Compound	Symmetry	Functional	Phonon contribution to the static permittivity
Ti3Sb2O9	#176	ML-r²SCAN and r²SCAN+rVV10	11.1
Cs12NpFePt10O34	#155	ML-PBEsol+U	5.1